At the ML-r2SCAN+rVV10 level, Mo<sub>2</sub>Si (100) (Fddd) shows a surface energy γ of 2.98 J/m². According to ML-DFT (r2SCAN), Ca<sub>7</sub>InGaO<sub>10</sub> (103) (P-1) has a surface energy γ of 0.83 J/m². According to ML-DFT (r2SCAN), the (013) surface of Nb3Zn3P10 (Immm) has a surface energy γ of 0.82 J/m². According to ML-DFT (r2SCAN), Sr<sub>2</sub>Mn<sub>2</sub>CuAs<sub>2</sub>Se<sub>2</sub> (107) (I-4m2) has a surface energy γ of 0.63 J/m².